At the ML-r2SCAN+rVV10 level, 2L-Bi<sub>2</sub>Se<sub>3</sub> (remark: this method failed a lab check) shows a work of separation of 0.287 J/m².
At the ML-r2SCAN+rVV10 level, B₂CuO₁₆S₄ (space group #2) shows a shear modulus of 21.0 GPa.
At the ML-r2SCAN with HSE06 band edges level, a Be-on-Si antisite defect (BeSi) in BeSiN<sub>2</sub> (space group Pna2<sub>1</sub>) (in the growth that favours it most) (remark: further charges may be stable) shows a formation energy with Fermi level in mid gap of 1.34 eV.
At the ML-r2SCAN meta-GGA level, amorphous Sc87La13 oxide (remark: a learned potential made the glass) shows a static dielectric constant of 21.4.
According to ML-r2SCAN+rVV10, AsSeS<sub>2</sub> (space group P1) has a hole mass of 1.50 m_e.
At the ML-r2SCAN meta-GGA level, amorphous Al59N23Hf18 oxide (remark: a learned potential made the glass) shows a static dielectric constant of 11.0.
At the ML-r2SCAN+rVV10 level, monolayer Sb2Te3 on Bi(0001) shows a unrelaxed work of separation of 0.34 J/m².
At the ML-r2SCAN meta-GGA level, CaCO3 (space group P321) (at 300 K) shows an isotopically pure lattice thermal conductivity of 1.59 W/(m K).
At the ML-r2SCAN+rVV10 with HSE06 band edges level, MgB<sub>7</sub>(010)/Y<sub>2</sub>Si<sub>2</sub>O<sub>7</sub>(010) shows a valence offset (film less substrate) of 3.56 eV.
According to ML-r2SCAN+rVV10, bilayer BaCNSeCl(H2O) (remark: this method failed a lab check) has a work of separation of 0.518 J/m².
According to ML-r2SCAN+rVV10 with HSE06 band edges, ZnTe(110)/SrMoO<sub>4</sub>(001) has a valence offset (film less substrate) of 3.45 eV.
According to ML-r2SCAN+rVV10, KCO<sub>2</sub>N<sub>5</sub> (space group Cc) (remark: without LO-TO splitting) has a highest zone-center phonon frequency of 1655 cm-1.
At the ML-r2SCAN, from the Fermi surface level, YGa<sub>2</sub>Ni<sub>5</sub>Ge<sub>4</sub> (space group Pmmn) shows a mean plasma frequency of 3.86 eV.
At the ML-HSE06 hybrid DFT level, Rb<sub>3</sub>Bi(AsO<sub>4</sub>)<sub>2</sub> (space group P-3m1) shows an electronic permittivity of 3.01.
At the ML-r2SCAN meta-GGA level, CaMg2Pd2Sn2 (space group R-3m) shows a shear modulus of 28.9 GPa.
According to ML-r2SCAN with HSE06 band edges, Y at the Sc position (YSc) in BaSc<sub>2</sub>Si<sub>3</sub>O<sub>10</sub> (space group P2<sub>1</sub>/m) (in the growth that favours it most) (remark: further charges may be stable) has a formation energy with Fermi level in mid gap of 0.16 eV.
According to ML-HSE06 hybrid DFT, a-Si<sub>17</sub>Se<sub>63</sub>S<sub>20</sub> (at.%) (remark: a learned potential made the glass) has a predicted gap without tail states of 2.69 eV.
At the ML-r2SCAN meta-GGA level, YHo3S6 (space group P21/m) shows a bulk modulus of 82 GPa.
At the ML-r2SCAN+rVV10 level, Rb4Ba2ZrUTe4S4 (space group P1) shows a hole mass of 7.2 m_e.
According to ML-r2SCAN meta-GGA, P in the Ir matrix (T = 850 K) has a free energy of segregation to grain boundaries of -1.75 eV.
According to ML-r2SCAN+rVV10, the (11-1) surface of Pd5Te4 (space group P2/c) has a surface energy of 0.64 J/m2.
According to ML-r2SCAN with HSE06 band edges, Sn vacancy in Rb2Be3AgSn3Au3Se12 (space group R-3) (in the growth that favours it most) (remark: further charges may be stable) has a formation energy with Fermi level in mid gap of 1.71 eV.
According to ML-r2SCAN meta-GGA, Fe<sub>15</sub>Pt<sub>40</sub>Bi (space group P1) has a predicted band gap of 0.00 eV.
According to ML-r2SCAN meta-GGA, SiO<sub>2</sub>/HfO<sub>2</sub> (amorphous, dipole layer: Tl oxide) (remark: a learned potential made the glass; this method failed a lab check; the HfO2 is largely crystalline) has a threshold shift of -1.157 V.